According to ML-r2SCAN+rVV10, Mo(100)/FeNi3(100) (remark: this method failed a lab check) has a work per unit area to separate the interface into two free surfaces of 4.88 J/m2. At the ML-r2SCAN and HSE06 level, CuAlSiO4 (R3c) shows an εs of 4.22. At the ML-r2SCAN level, Na2Si4O9 (P-1) shows an ε∞ of 2.34. At the ML-r2SCAN level, intermetallic HfTi4Re (P-3m1) shows a plasma frequency of 2.91 eV. According to ML-r2SCAN with HSE06 band edges, substitutional europium on the calcium site in CaS2C2N2 (C2/c) (remark: further charges may be stable) has a (0/+) charge transition level above the VBM of 1.17 eV. According to ML-r2SCAN, Li2HfWO6 (R3) has an average LTC at 300 K excluding isotope scattering, from r2SCAN Boltzmann transport calculations of 5.0 W/(m·K). According to ML-r2SCAN, NaYGa2S7 (sodium yttrium gallium sulfide) (Cc) has a bulk modulus B of 29.5 GPa. According to ML-r2SCAN, K4Be3O5 (potassium beryllium oxide) (C2/c) has a me* of 0.51 mₑ. According to ML-HSE06, Ba6AlIn3Se12 (barium aluminum indium selenide) (C2/m) has a predicted band gap Eg of 2.68 eV. According to ML-r2SCAN, Nb4Br3NO16 (P4/m) has a G of 32.7 GPa. At the ML-r2SCAN level, Mo3Mg/amorphous ZrO2 (remark: a learned potential made the glass) shows an unrelaxed Wad of 2.38 J/m2. According to ML-r2SCAN, Na5Rb2B7O14 (Ama2) has a mh of 13.1 mₑ. At the ML-r2SCAN level, the (2 1 0) facet of Fe2Rh6B (iron rhodium boride) (Fm-3m) shows an E_surf of 2.35 J/m2. At the ML-r2SCAN with HSE06 band edges level, Mg2Y on Ge(001) (remark: this method failed a lab check) shows an electron Schottky barrier of 0.27 eV. According to ML-r2SCAN with HSE06 band edges, Sc3CoC4 on Si(001), with segregated Al (remark: this method failed a lab check) has an electron Schottky barrier of 0.32 eV. At the ML-r2SCAN+rVV10 level, CdRe2N4H12O8 (P21/m) shows a me* of 7.3 mₑ. According to ML-r2SCAN+rVV10, the (100) surface of Ho2Te3 (Pnma) (remark: 4f levels left out) has an ionization potential of 5.46 eV. According to ML-r2SCAN+rVV10 with HSE06 band edges, the Td-WTe2/1L MoSe2 contact (remark: this method failed a lab check) has an electron Schottky barrier of 0.84 eV. At the ML-r2SCAN+rVV10 level, C14H14N6O (Cc) shows a me* of 7.2 mₑ. At the ML-HSE06 + SOC level, the InAs0.5P0.3125Sb0.1875/AlxGa1−xSb (x = 0.4375) heterojunction, pseudomorphic on In0.0625Al0.9375P(001) (remark: this method failed a lab check) shows a conduction band lineup (Al0.4375Ga0.5625Sb measured from InAs0.5P0.3125Sb0.1875) of 0.38 eV. At the ML model of a dielectric-dependent hybrid + SOC level, the La0.5Y0.5Al0.25Ga0.75O3/CaHfxSn1−xO3 (x = 0.75) heterojunction, pseudomorphic on SrTiO3(001) (remark: this method failed a lab check) shows a conduction band lineup (CaHf0.75Sn0.25O3 measured from La0.5Y0.5Al0.25Ga0.75O3) of 0.21 eV. According to ML-r2SCAN+U, Mn2SrBaSi8O20 (Ima2) has a bulk modulus B of 78 GPa. According to ML-r2SCAN, intermetallic LaIn3(3 1 0) surface (Pm-3m) has a work function Φ of 3.53 eV. At the ML-HSE06 level, Au3O4 (P21/c) shows a predicted band gap Eg of 0.92 eV.